compound  theory  remark  result
amorphous Al-doped TeO2 (14 cation % Al)  ML-r2SCAN  a learned potential made the glass  predicted electronic band gap taking tail states into account 2.38 eV
amorphous Si77Ca15La8 oxide  ML-HSE06  a learned potential made the glass  predicted electronic band gap taking tail states into account 5.66 eV
amorphous silicon-arsenic-selenium (6 at.% Si, 22 at.% As and 72 at.% Se)  ML-r²SCAN+D3  a learned potential made the glass  predicted electronic gap not counting tail states 1.72 eV
amorphous germanium-silicon-antimony-tellurium (24 at.% Ge, 6 at.% Si, 8 at.% Sb and 62 at.% Te)  ML-HSE06  a learned potential made the glass  predicted electronic gap not counting tail states 1.29 eV